Values estimated by a neural network for known or invented materials:

When the Hf2KS4 (101) surface (space group #62) is calculated with ML-RPBE, the RPBE adsorption energy of O is -1.7 eV.